Properties predicted by machine learning for real and hypothetical materials (not simulated directly)

Calculations on the fcc Cu (100)/InSe (0001) [P-6m2] interface, fit 2 with ML-r2SCAN+rVV10 with HSE06 band edges (remark: this method failed a lab check) yield an electron barrier of -0.11 eV.

With ML-r2SCAN+rVV10, we obtain for ZrAlTiOxNy glass (Zr:Al:Ti = 73:18:9, O:N = 75:25) (remark: a learned potential made the glass) a formation energy of -3.04 eV/atom.

Calculations on KRb4Nd3SnO9 [C2/c] with ML-DD-r2SCANH with spin-orbit coupling (remark: 4f levels left out) yield an estimated band gap of 5.54 eV.

Calculations on Ge0.47Si0.21Se0.32 glass with ML-r2SCAN+rVV10 (remark: a learned potential made the glass) yield a formation energy of -0.03 eV/atom.

With ML-r2SCAN+rVV10, we obtain for Pd3Pb2Te2 in bilayer form (remark: this method failed a lab check) a work of separation of 0.572 J/m².

With ML-r2SCAN+rVV10, we obtain for Sb0.04Se0.96 glass (remark: a learned potential made the glass) a density of 4.29 g/cm³.

Calculations on SiScAlOxNy glass (Si:Sc:Al = 65:29:6, O:N = 83:17) with ML-DFT-HSE06 (remark: a learned potential made the glass) yield an estimated gap with tail states of 4.58 eV.

With ML-r2SCAN+rVV10, we obtain for AuPt2Bi2(100) [C2/m, no. 12] a work function of 4.27 eV.

With ML-DFT-HSE06, we obtain for Ca2IrN2 [C2/m, no. 12] an estimated band gap of 0.00 eV.

With ML-r2SCAN+rVV10 with HSE06 band edges, we obtain for P4/nmm Ta2Se(001) on Pbcn CaNb2O6(100) (remark: this method failed a lab check) an electron barrier of 3.58 eV.

Calculations on amorphous W62B38 oxide with ML-r2SCAN with HSE06's shift (remark: a learned potential made the glass; this method failed a lab check) yield an estimated Tauc gap of 4.13 eV.

Calculations on LaBOSe2 [Cc, no. 9] with ML-DFT-HSE06 yield an electronic permittivity of 5.29.

Calculations on Ta2SnMo6Ru3W3 [P4/mmm, no. 123] with ML-DFT-PBEsol yield a phonon-limited resistivity at 300 K of 24.1 μΩ cm.

Calculations on the point defect H_{i} in CaSnO3 [Pnma, no. 62] with ML-DFT-HSE06 (remark: further charges may be stable) yield a transition level above valence band (+1/0) of 4.19 eV.

With ML-HSE06 + spin-orbit coupling, we obtain for the InxGa1−xAs (x = 0.875)–AlAs1−xSbx (x = 0.375) heterointerface, coherently strained to (001)-oriented In0.75Al0.25As (remark: this method failed a lab check) an electron barrier from the first layer into the second of 0.98 eV.

With ML-r2SCAN+U, we obtain for Cd2OsF6(101) [P42/mnm, no. 136] a surface energy of 0.47 J/m2.

With ML-DFT-r2SCAN, we obtain for Ni4B3 on top of F-terminated diamond (111) an interface energy of -3.34 J/m².

With ML-evGW0, we obtain for Li3AlS2 [P-3m1, no. 164] an estimated band gap of 1.74 eV.

With ML-r2SCAN with hybrid band edges, we obtain for the interface between a-Sc2O3 and GaN (remark: a learned potential made the glass; this method failed a lab check) an electron barrier of 1.66 eV.

With ML-DFT-r2SCAN, we obtain for S in Ni at 800 K a free energy of segregation to grain boundaries of -1.20 eV.

With ML-r2SCAN+rVV10 with HSE06 band edges, we obtain for the cubic NiAl (110)/rhombohedral Bi2Te2S (0001) interface (remark: this method failed a lab check) an electron barrier of -0.74 eV.

With ML-DFT-r2SCAN, we obtain for amorphous Si58Te42 oxide (remark: a learned potential made the glass) a static dielectric constant of 8.8.

Calculations on monolayer ZrNCl on Pd(111) with ML-r2SCAN+rVV10 with HSE06 band edges (remark: this method failed a lab check) yield an electron barrier of 0.27 eV.

Calculations on monoclinic AlGa3N4 (010) [wurtzite (11-20)]/tetragonal MgF2 (100) with ML-r2SCAN+rVV10 with HSE06 band edges yield a valence offset (film less substrate) of 4.27 eV.